Learned estimates of DFT results for known or invented materials.

We ran ML-r2SCAN+rVV10 on orthorhombic AgSr<sub>2</sub>Te<sub>3</sub> [No. 63] and found that its Drude plasma energy ħΩ_p is 1.95 eV. When Ni on the Zn site (NiZn) in tetragonal ordered Cd<sub>0.25</sub>Zn<sub>0.75</sub>Se [No. 115] is calculated with ML-HSE06 hybrid DFT (remark: further charges may be stable), the transition level ε(+/0) measured from the VBM is 0.01 eV.